These calculated values have been blurred a little, so none is exact

We ran approximate HSE06 on the Sc-on-Hf substitution immediately neighbouring Si on the Hf sublattice in monoclinic HfO2 (remark: the host may rearrange around Sc_Hf–Si_Hf(+1)) and found that its location of ε(+1/0) above the valence band edge is 0.25 eV.